Q: What does ML-DFT-r2SCAN give for Sr2Mn3O9 (space group I23)?
A: The predicted energy band gap is 0.00 eV.

Task: estimate the ML-r2SCAN+rVV10 with HSE06 band edges result for the CaZrO3 (001) (Pnma)/CsN3 (110) (I4/mcm) heterojunction.
Answer: VBO (CaZrO3 relative to CsN3) -0.53 eV

Q: What does ML-DFT-r2SCAN give for neutral V_N in hexagonal GeSi2N4 (space group P63/m) (in the nitrogen-rich limit)?
A: The defect formation energy is 4.63 eV.

Q: What does an ML model of a dielectric-dependent hybrid + spin-orbit coupling give for KTaO3/Ba0.5Sr0.5GeO3 on KNb0.5Sb0.5O3(001) (remark: this method failed a lab check)?
A: The VBO (KTaO3 relative to Ba0.5Sr0.5GeO3) is -0.46 eV.

Task: estimate the ML-r2SCAN+rVV10 result for Re (10-10)/ML SnO.
Answer: work of separation without relaxation 1.93 J/m²

Task: estimate the ML-DFT-PBEsol result for Pr2Nb3Fe3Ni3As3P2 (space group P21).
Answer: intrinsic resistivity at 300 K 130 μΩ cm

Task: estimate the ML-HSEsol result for LiGaTi2Se6 (space group Cc).
Answer: static dielectric constant 24.6

Q: What does ML-DFT-HSE06 give for monoclinic BiTe11 (space group Cm)?
A: The predicted energy band gap is 0.00 eV.

Q: What does ML-r2SCAN on a learned potential's paths give for nitrogen vacancy hopping in cubic Y2V2N3 (space group P213) (path: the easiest)?
A: The activation energy for migration is 2.41 eV.

Task: estimate the ML-r2SCAN with hybrid band edges result for GaN with an amorphous Nd0.7La0.3O1.09N0.27 overlayer (remark: a learned potential made the glass; this method failed a lab check; 4f levels left out).
Answer: electron injection barrier 0.78 eV

Q: What does ML-r2SCAN+rVV10 give for non-crystalline Sc36Ca2.9La2.5O54.5N4.1 (remark: a learned potential made the glass)?
A: The E is 128 GPa.

Q: What does ML-DFT-r2SCAN give for a single gallium impurity atom in hexagonal silver (space group P63/mmc)?
A: The enthalpy of solution from the pure element is -0.06 eV.

Q: What does ML-r2SCAN+U give for triclinic MnGa3O6 (space group P1)?
A: The predicted energy band gap is 1.31 eV.

Task: estimate the ML-DFT-r2SCAN result for CrNi on amorphous Al2O3 with 4.5 O/nm² between them (remark: a learned potential made the glass).
Answer: ideal work of separation with unrelaxed surfaces 1.95 J/m²

Q: What does ML-r2SCAN+D3 give for amorphous Ge28Te17Si9Se46 (remark: a learned potential made the glass)?
A: The predicted E_g (without band tails) is 1.42 eV.

Q: What does ML-DFT-r2SCAN give for tetragonal FeHf7Zr8O32 (space group I-42m) (remark: without LO-TO splitting)?
A: The highest optical phonon frequency at Γ is 741 cm-1.